Estimated by a model fitted to DFT

Q: What does ML-estimated r2SCAN+rVV10 give for WC-type zirconium monotelluride (10-10)/orthorhombic palladium disulfide (001) (remark: this method failed a lab check: work of separation)?
A: The work of separation is 0.4 J/m².